Task: estimate the ML-DD-RSH-CAM result for the point defect O_Bi in Bi2Se3 (R-3m) (remark: further charges may be stable).
Answer: (+1/0) donor level above the valence band 0.21 eV

Task: estimate the ML-r²SCAN+rVV10 result for double-layer BiNiTe2 (remark: this method failed a lab check).
Answer: separation work 0.470 J/m2

Task: estimate the ML-DFT (r2SCAN) result for Mo2TiRu5B2 (P4/mbm).
Answer: bulk modulus 304 GPa

Q: What does ML-r²SCAN+rVV10 give for NaAg2SbS4 (I-42m)?
A: The bulk modulus is 43.7 GPa.

Q: What does ML-DFT (r2SCAN) give for LiMgPO4 (P21/c) (remark: without LO-TO splitting)?
A: The highest Γ-point phonon frequency is 1144 cm⁻¹.

Q: What does ML-r²SCAN+rVV10 give for Pm-3m BaSnO3(110) on F-43m BeSe(100) (remark: this method failed a lab check)?
A: The interface separation energy is 1.62 J/m2.

Task: estimate the ML-DFT (r2SCAN) result for Bi4Ge6O19 (P1).
Answer: G 35.2 GPa

Task: estimate the ML-DFT (r2SCAN) result for LaSm3O6 (Cm).
Answer: static dielectric constant κ 17.4